According to ML-r2SCAN shifted to the HSE06 gap, monoclinic Cu4LaNbO8 (space group P2_1/c) has a birefringence (λ = 589 nm) of 0.30.
At the ML-r2SCAN shifted to the HSE06 gap level, rhombohedral K3Tl3SnO8 (space group R-3m) shows a birefringence (λ = 589 nm) of 0.178.
According to ML-r2SCAN+rVV10 shifted to the HSE06 gap, rhombohedral Sc2Se2S (space group R3m) has a birefringence (λ = 589 nm) of 0.221.
At the ML-r2SCAN+rVV10 shifted to the HSE06 gap level, orthorhombic BiCuNiSe3 (space group P2_12_12_1) shows a birefringence (λ = 589 nm) of 0.76.